Machine-learning estimates, not calculations

[ML-predicted HSE06] monoclinic HfO2 [P21/c], nearest-neighbor pair of a vacant Hf site and Ag replacing a Hf atom (remark: shallow levels aren't counted): 0/-1 thermodynamic level (from VBM) = 0.92 eV
[ML-estimated HSE06] alpha-Al2O3 [R-3c], As replacing an O atom paired with La at an Al site (remark: shallow levels aren't counted): 0/-1 ionization level above the VBM = 3.94 eV